Rough figures, taken from calculations and perturbed at random

Si2N2O (space group Cmc21), H_i-H_i complex / approximate HSE06 (remark: the host may rearrange around H_i–H_i(-2)) / energy of the 0/-2 transition above the valence band top: 5.35 eV
hafnon, HfSiO4, complex of a Ti_Hf substitution and a vacancy on the O site / approximate HSE06 / binding energy (positive if they attract) (Ti_Hf(-2) + v_O(0) → Ti_Hf–v_O(-2)): 0.88 eV
alpha-Al2O3 (space group R-3c), nearest-neighbour configuration of substitutional Ti on the Al site and one C atom in place of a host Al atom / approximate HSE06 / energy gain upon C_Al(+1) + Ti_Al(+1) → C_Al–Ti_Al(+2): 0.36 eV
monoclinic HfO2, complex of C in place of one O atom and Nb replacing a Hf atom / approximate HSE06 / transition level above valence band (-1/-2): 4.6 eV
In2O3 (space group Ia-3), Au migration by the interstitial mechanism, bixbyite, charge +1 / approximate r2SCAN / energy barrier for diffusion (excluding formation) (in all three dimensions): 1.39 eV
rutile GeO2, Sn_Ge–V_Ge pair with charge -4 / approximate HSE06 / migration barrier (along [0 0 1]): 3.05 eV
β-Si3N4, Mg on Si's site next to Si on N's site / approximate HSE06 / complex binding energy for total charge -3: -1.51 eV
fcc Ir, Ru_Ir-V_Ir pair / approximate r2SCAN / migration barrier (in all three dimensions): 2.85 eV